# ML estimates for real and hypothetical materials (not calculations)

formula; space group; functional; lowest plasma frequency [eV]
Hf7Co2Sn2; Imm2; ML-r2SCAN meta-GGA; 1.4
Ba10CaNiAg2Ir; C2/m; ML-r²SCAN+rVV10; 1.5
LaMn₂SnSb; P4/nmm, tetragonal; ML-r2SCAN meta-GGA; 1.0
La₈Cu₂Ag₂Pd₃; Cm, monoclinic; ML-r2SCAN meta-GGA; 1.7
LaMnRuPb₂; I4̄m2, tetragonal; ML-r2SCAN meta-GGA; 2.3
YPd₂; Imma, orthorhombic; ML-r2SCAN meta-GGA; 3.5
Sc5NbRu6; Immm; ML-r2SCAN meta-GGA; 5.5
LaAgZn3; Fmm2; ML-r2SCAN meta-GGA; 3.8
Y₃Gd₂Al₇; Cmmm, orthorhombic; ML-r2SCAN meta-GGA; 1.9
NIn₄Ga; P1̄, triclinic; ML-r2SCAN meta-GGA; 3.4
BaCaMg₂Pd; P4/mmm, tetragonal; ML-r2SCAN meta-GGA; 3.3
Y₈CAs₃Te₃; R3̄m, rhombohedral; ML-r²SCAN+rVV10; 2.3
La₂RhSn₃; Cm, monoclinic; ML-r2SCAN meta-GGA; 2.1
ScTiRuRh; P4mm; ML-r2SCAN meta-GGA; 2.8
BaZn2Sn2; I4/mmm; ML-r2SCAN meta-GGA; 2.5
Hf₅In₂Ge; I4/mmm, tetragonal; ML-r2SCAN meta-GGA; 2.7